Machine-learning estimates, not calculations

Formula, Theory, Remark, Result
tetragonal MoO₂ (101)/orthorhombic Co₂Si (001) interface, surrogate r2SCAN+rVV10, -, work of interfacial separation 2.44 J/m2
I4/mmm WSi2(110) on F-43m AlP(111)A, surrogate r2SCAN+rVV10, this method failed a lab check: work of separation, work of interfacial separation 1.77 J/m2
cubic BaMoO₃ (111)/cubic LaMg (111) interface, surrogate r2SCAN+rVV10, -, work of interfacial separation 3.24 J/m2
cubic Nb₃Ge (100)/cubic Sc₂O₃ (100) interface, surrogate r2SCAN+rVV10, this method failed a lab check: work of separation, work of interfacial separation 1.94 J/m2
cubic PrB₆ (111)/fcc Ag (100) interface, surrogate r2SCAN+rVV10, -, work of interfacial separation 1.51 J/m2
orthorhombic Pd₃B (001)/D022 NbGa₃ (001) interface, surrogate r2SCAN+rVV10, -, work of interfacial separation 3.03 J/m2
Rh (001) on a B-terminated ReB₂ (0001) (rhenium diboride type) substrate, surrogate r2SCAN+rVV10, "this method has passed no lab check, and failed one on pairs that react", work of separation (WoS) 4.6 J/m2
tetragonal CuAu (001)/orthorhombic Sc₂Te₃ (001) interface, surrogate r2SCAN+rVV10, this method failed a lab check: work of separation, work of interfacial separation 1.48 J/m2
orthorhombic PtGe₂ (110)/cubic Fe (100) interface, surrogate r2SCAN+rVV10, -, work of interfacial separation 3.36 J/m2
bcc Na (110)/cubic LaPt₂ (111) interface, surrogate r2SCAN+rVV10, -, work of interfacial separation 1.24 J/m2
L12 Ni₃Si (111)/fcc Pd (111) interface, surrogate r2SCAN+rVV10, -, work of interfacial separation 4.03 J/m2
tetragonal Nb₃B₂ (110)/C15 ScNi₂ (100) interface, surrogate r2SCAN+rVV10, -, work of interfacial separation 4.24 J/m2
tetragonal TiGa₃ (001)/antiperovskite Ti₃AlN (100) interface, surrogate r2SCAN+rVV10, -, work of interfacial separation 2.86 J/m2
Hf (0001) on a GaN (112̄0) (wurtzite type) substrate, surrogate r2SCAN+rVV10, this method failed its lab check, work of separation (WoS) 3.27 J/m2
fcc Pd (100)/tetragonal YB₄ (001) interface, surrogate r2SCAN+rVV10, -, work of interfacial separation 3.94 J/m2
orthorhombic Ti₉Se₂ (010)/hexagonal NbAu₂ (101̄1) interface, surrogate r2SCAN+rVV10, -, work of interfacial separation 2.66 J/m2
Cu (111) on a SrO (110) (rock salt type) substrate, surrogate r2SCAN+rVV10, this method failed a lab check: a work of adhesion's change between two substrates, work of separation (WoS) 1.26 J/m2
Im-3m W(100) on Pm-3n V3Si(110), surrogate r2SCAN+rVV10, -, work of interfacial separation 5.84 J/m2
Rh(001) on CoSi(110) (FeSi structure), surrogate r2SCAN+rVV10, "this method has passed no lab check, and failed one on pairs that react", work of separation (WoS) 4.32 J/m2
Im-3m V(111) on R-3m KYS2(0001), surrogate r2SCAN+rVV10, this method failed a lab check: work of separation, work of interfacial separation 0.46 J/m2
fcc Cu (100)/rhombohedral RbErO₂ (0001) interface, surrogate r2SCAN+rVV10, this method failed a lab check: work of separation, work of interfacial separation 0.39 J/m2
CsCl-type YbIn (100)/tetragonal BaTiO₃ (100) interface, surrogate r2SCAN+rVV10, this method failed a lab check: work of separation, work of interfacial separation 2.58 J/m2
tetragonal TeO₂ (100)/rhombohedral KLaO₂ (101̄4) interface, surrogate r2SCAN+rVV10, -, work of interfacial separation 0.73 J/m2
I4/mmm Ba3In2O6(001) on P4/nmm LaOBr(001), surrogate r2SCAN+rVV10, -, work of interfacial separation 0.37 J/m2